Estimates, from a fitted model

For each compound: ML-estimated bandgap [eV]; ML-estimated enthalpy of formation ΔH_f [eV/atom]
BaBiTmS4 is 1.7, -1.65
Lu2Cd3H8Se6O20 is 4.6, -1.39
KS0.4AuO1.6 is 2.4, -1.17
TlDySe1.8S0.2 is 1.5, -1.50
Tl4V2S11 (thallium vanadium sulfide) is 1.5, -0.49
ScGdSe3 is 1.2, -2.00
CsGdW2O8 (cesium gadolinium tungsten oxide) is 4.4, -2.69
Li0.5GePb0.4375Mg1.3125S4 is 2.6, -1.03